At the ML-r2SCAN meta-GGA level, amorphous 73.9Ta2O5-17.4SiO2-8.7TiO2 (mol%) (remark: a learned potential made the glass) shows a static dielectric constant ε0 of 16.8.
According to ML-r2SCAN meta-GGA, amorphous Ge79Sn11Si10 oxide (remark: a learned potential made the glass) has a static dielectric constant ε0 of 6.16.
At the ML-r2SCAN meta-GGA level, a-Hf0.92Sr0.08O0.94N0.653 (remark: a learned potential made the glass) shows a static dielectric constant ε0 of 22.6.
At the ML-r2SCAN meta-GGA level, amorphous 38.9Nb2O5-52.8SiO2-8.3ZrO2 (mol%) (remark: a learned potential made the glass) shows a static dielectric constant ε0 of 12.0.
According to ML-r2SCAN meta-GGA, a-H29Se46B25 (ρ = 2.243 g/cm³) (remark: a learned potential made the glass) has a static dielectric constant ε0 of 8.9.
At the ML-r2SCAN meta-GGA level, amorphous Sb34As8Se53Te5 (remark: a learned potential made the glass) shows a static dielectric constant ε0 of 27.4.
At the ML-r2SCAN meta-GGA level, amorphous 81.8Al2O3-9.1HfO2-9.1SiO2 (mol%) (remark: a learned potential made the glass) shows a static dielectric constant ε0 of 8.8.
According to ML-r2SCAN meta-GGA, amorphous 93MgO-4.3B2O3-2.7Al2O3 (mol%) (remark: a learned potential made the glass) has a static dielectric constant ε0 of 9.4.
According to ML-r2SCAN meta-GGA, a-Ge15In22Te63 (remark: a learned potential made the glass) has a static dielectric constant ε0 of 24.9.
At the ML-r2SCAN meta-GGA level, a-Ge31Sb13In5Se51 (remark: a learned potential made the glass) shows a static dielectric constant ε0 of 22.6.
At the ML-r2SCAN meta-GGA level, amorphous Ag74Zr15Si11 oxide (remark: a learned potential made the glass) shows a static dielectric constant ε0 of 16.5.
According to ML-r2SCAN meta-GGA, amorphous Zr63Si20W17 oxide (remark: a learned potential made the glass) has a static dielectric constant ε0 of 15.2.
According to ML-r2SCAN meta-GGA, amorphous 50B2O3-33.9SiO2-11.3Y2O3-4.8ZnO (mol%) (remark: a learned potential made the glass) has a static dielectric constant ε0 of 5.86.
According to ML-r2SCAN meta-GGA, amorphous 88.3ZrO2-11.7La2O3 (mol%) (remark: a learned potential made the glass) has a static dielectric constant ε0 of 24.4.
According to ML-r2SCAN meta-GGA, a-As40Ge18Se42 (remark: a learned potential made the glass) has a static dielectric constant ε0 of 11.6.
At the ML-r2SCAN meta-GGA level, amorphous Ba45Ge30Si16In9 oxide (remark: a learned potential made the glass) shows a static dielectric constant ε0 of 11.6.